Estimated by a model fitted to DFT

HoMg(110) on top of BaCO3(101)
functional: ML-estimated r²SCAN+rVV10
remark: this method failed a lab check: work of separation
work of separation (WoS): 1.13 J m-2

Pm-3n Nb3Sn(110) on R-3 Mo3Te4(10-11)
functional: ML-estimated r²SCAN+rVV10
work of separation (WoS): 2.34 J m-2

BaWO4(001) on top of HfSe3(001)
functional: ML-estimated r²SCAN+rVV10
work of separation (WoS): 0.28 J m-2

P63/mmc Ta3AlC2(0001) on Pnma Cr3C2(101)
functional: ML-estimated r²SCAN+rVV10
work of separation (WoS): 5.13 J m-2

Pt2B(0001) on top of Sr2Nb5O9(001)
functional: ML-estimated r²SCAN+rVV10
work of separation (WoS): 1.98 J m-2

Im-3m Cr(100) on P63/mmc Sr(0001)
functional: ML-estimated r²SCAN+rVV10
work of separation (WoS): 1.44 J m-2

I-42d CuAlTe2(110) on F-43m GaSb(110)
functional: ML-estimated r²SCAN+rVV10
work of separation (WoS): 1.13 J m-2

ScB12(111) on top of Mg(10-10)
functional: ML-estimated r²SCAN+rVV10
work of separation (WoS): 3.95 J m-2

Fm-3m ScSb(100) on Fm-3m HoS(100)
functional: ML-estimated r²SCAN+rVV10
work of separation (WoS): 0.93 J m-2

Mg(0001)/M′-fergusonite-structured YTaO4(010) interface
functional: ML-estimated r²SCAN+rVV10
remark: this method failed a lab check: a work of adhesion's change between two substrates
interfacial cleavage energy: 0.66 J m-2

Fm-3m HfN(100) on P42/nmc ZrO2(001)
functional: ML-estimated r²SCAN+rVV10
remark: this method failed a lab check: work of separation
work of separation (WoS): 2.04 J m-2

Sr(001)/zircon-structured ZrSiO4(101) interface
functional: ML-estimated r²SCAN+rVV10
remark: this method failed a lab check: a work of adhesion's change between two substrates
interfacial cleavage energy: 1.39 J m-2

Lu2O3(110) on top of SrZrN2(10-14)
functional: ML-estimated r²SCAN+rVV10
work of separation (WoS): 1.66 J m-2

Pd(001)/Al2O3(100) (β-gallia type) interface
functional: ML-estimated r²SCAN+rVV10
remark: this method failed a lab check: a work of adhesion's change between two substrates
interfacial cleavage energy: 0.82 J m-2

MoP(10-11) on top of Si3Ge(210) [diamond structure (310)]
functional: ML-estimated r²SCAN+rVV10
remark: this method failed a lab check: work of separation
work of separation (WoS): 2.64 J m-2

Cmcm Nb2B3(010) on Cmc21 BaZnF4(010)
functional: ML-estimated r²SCAN+rVV10
remark: this method failed a lab check: work of separation
work of separation (WoS): 0.68 J m-2

Ti(0001) on top of BiOF(001)
functional: ML-estimated r²SCAN+rVV10
remark: this method failed a lab check: work of separation
work of separation (WoS): 2.55 J m-2

Im-3m V(110) on P-43m Cu3VS4(110)
functional: ML-estimated r²SCAN+rVV10
remark: this method failed a lab check: work of separation
work of separation (WoS): 3.26 J m-2

BaTiF6(10-10) on top of PbTe(100)
functional: ML-estimated r²SCAN+rVV10
work of separation (WoS): 0.19 J m-2

cubic CdS(110) on top of BeO(10-10)
functional: ML-estimated r²SCAN+rVV10
work of separation (WoS): 0.42 J m-2

La(001) on YF3(001) (β-YF3 structure)
functional: ML-estimated r²SCAN+rVV10
remark: this method failed a lab check: a work of adhesion's change between two substrates
interfacial cleavage energy: 1.01 J m-2

Im-3m Fe(110) on Pm-3m YMg(100)
functional: ML-estimated r²SCAN+rVV10
work of separation (WoS): 3.12 J m-2

P-3m1 TiSe2(0001) on F-43m GaSb(100)
functional: ML-estimated r²SCAN+rVV10
remark: this method failed a lab check: work of separation
work of separation (WoS): 0.42 J m-2

V2GaC(0001) on top of K2O(111)
functional: ML-estimated r²SCAN+rVV10
remark: this method failed a lab check: work of separation
work of separation (WoS): 0.6 J m-2